Neural-network predictions (not simulated directly).

[ML-HSE06] Cs₃BiO (P3₁, #144), Sr-on-Cs substitution (Sr_Cs) (remark: further charges may be stable): transition level above valence band (+1/0) = 1.16 eV
[ML-r2SCAN+rVV10] amorphous Si50P28B22 oxide (remark: a learned potential made the glass): density = 2.25 g/cm³
[ML-r2SCAN+rVV10] FrPbBiCl₆ (P312, #149): mean electron effective mass = 0.99 electron masses
[ML-r2SCAN with HSE06 band edges] Ag₂BeSnS₄ (I-4, #82), vanadium-on-Sn substitution (remark: further charges may be stable): transition level above valence band (0/-1) = 1.21 eV
[ML-r²SCAN] (10-1)-oriented MgBe₈P₆ surface (P2/c, #13): surface energy = 0.58 J/m²
[ML-r2SCAN+U] TiHfO4 (P1): shear modulus = 83 GPa
[ML-r²SCAN] ZrC in contact with diamond(110): interface energy = 4.44 J/m²
[ML-r²SCAN] CaCdPbF₆ (P312, #149): mean electron effective mass = 0.75 electron masses
[ML-r2SCAN+rVV10 with HSE06 band edges] LaNbO₄(110)/BaSnO₃(100) heterojunction: valence offset (film less substrate) = -0.15 eV
[ML-HSE06] BaCa₂Ga₂Se₆O₁₈ (P-1, #2): predicted band gap = 5.62 eV
[ML-r2SCAN+rVV10 with HSE06 band edges] monolayer GaTe on Ni(100) (remark: this method failed a lab check): electron barrier = 0.76 eV
[ML-r²SCAN] Sr₂Pt₄Ir₃Ga (I4/mmm, #139): shear modulus = 57 GPa